To the reader: each result here is what a machine-learned model estimates the named functional would give, not a calculation or measurement. Some random noise has been added.

Here the binding energy (separated minus paired, all defects neutral) for the first-neighbour pair formed by the Li interstitial and Y substituting for Ti in anatase TiO2 is given by estimated HSE06 as about 3.4 eV.
The estimated HSE06 data give the attachment energy (one extra neutral interstitial joining a neutral cluster, positive if bound) for Ta at an interstitial site bound to a dopant-vacancy complex of composition TeV in germanium as 3.2 eV.
The estimated r2SCAN value of the energy of segregation (dopant at the optimal interface site minus dopant in the semiconductor) for a single Fe interstitial at the boundary between Si(110) and a film of ZrSi2 (remark: an idealized interface) is about -2.38 eV.
Entry for fluorite CeO2 containing a single Cu atom replacing Ce and C at a site normally held by O as nearest neighbours: estimated HSE06 defect binding energy (pair and separate parts all uncharged, positive means bound) = about 3.37 eV.
The incremental interstitial binding energy for a single Pd interstitial held at a vacant site bordered by two Te in substitutional positions in Ge (remark: all defects neutral), according to estimated HSE06, is 1.78 eV.
For a system consisting of the first-neighbour pair formed by Mo at a site normally held by Si and substitutional O on the Si site in silicon (remark: all defects neutral), the estimated HSE06 defect-defect binding energy is 2.3 eV.
Question: For the Ni_i defect at the interface of Si(110) with an overlayer of Au (fcc) (remark: an idealized interface), what is the minimum segregation energy (interface minus semiconductor interior, at the most favourable site) in estimated r2SCAN? Answer: -0.82 eV.
We report the estimated HSE06 pair binding strength (energy by which the neutral pair lies below its separate neutral constituents) for a complex of interstitial H and a single Na interstitial at nearest-neighbour separation in zinc-blende ZnS as 1.1 eV.
Here the work of separation (relaxed, with the impurity staying on whichever surface gives the lower energy) for Co(0001) on La2SiO5(100) (X1 oxyorthosilicate structure) with 1.9 atoms of Ti per square nanometre between them (remark: not checked against measurements) is given by estimated r2SCAN as about 1.75 J/m2.
Estimated r2SCAN puts the interfacial segregation energy (energy at the preferred interface site, taking the semiconductor interior as zero) for Mo3Ge on SiGe(110) with the O_i defect at the interface (remark: an idealized interface) at -0.3 eV.
For a system consisting of CuAu(101) on Li3PO4(110) (lithiophosphate structure) with a sheet density of 9.1e14 Cl atoms per cm² trapped beneath the film (remark: not checked against measurements), the estimated r2SCAN relaxed separation energy per unit area is about 0.0 J/m2.
